* PtO(SO₃) in C2/c, no. 15: ML-DFT (r2SCAN) high-frequency dielectric constant 3.83
* CaZrSiO₅ in P1̄, no. 2: ML-DFT (r2SCAN) high-frequency dielectric constant 3.47
* Cs₂MnSnSe₄ in Pc, no. 7: ML-PBEsol+U, on the structure from r²SCAN high-frequency dielectric constant 4.86
* C₁₄H₆CuN₇ in P1̄, no. 2: ML-r²SCAN and r²SCAN+rVV10 high-frequency dielectric constant 3.48
* BaSbAsO₆ in P312, no. 149: ML-hybrid DFT (HSE06) high-frequency dielectric constant 3.15
* Ba2Ag2AsP in P-6m2: ML-hybrid DFT (HSE06) high-frequency dielectric constant 10.5
* LiBa₂Si₃ in Fddd, no. 70: ML-hybrid DFT (HSE06) high-frequency dielectric constant 14.5
* ordered Ga₀.₈Al₀.₂N in P4̄m2, no. 115: ML-DFT (r2SCAN) high-frequency dielectric constant 5.20
* La₆Zn₂O₆Te₂Se₃ in Imm2, no. 44: ML-DFT (r2SCAN) high-frequency dielectric constant 6.21
* PbTh₇O₁₆ in C2/m, no. 12: ML-DFT (r2SCAN) high-frequency dielectric constant 4.75
* MnTlBr₃ in Pnma, no. 62: ML-hybrid DFT (HSE06) high-frequency dielectric constant 4.39
* ordered Ga₀.₅Al₁.₅Te₃ in P1, no. 1: ML-hybrid DFT (HSE06) high-frequency dielectric constant 7.54
* CaCoTeO₆ in Cm, no. 8: ML-hybrid DFT (HSE06) high-frequency dielectric constant 4.42
* CsFeS₂O₈ in P3̄m1, no. 164: ML-hybrid DFT (HSE06) high-frequency dielectric constant 2.71
* NiCoO₂ in P3m1, no. 156: ML-DFT (r2SCAN) high-frequency dielectric constant 6.34
* ScInIrO₆ in P3̄1c, no. 163: ML-DFT (r2SCAN) high-frequency dielectric constant 8.4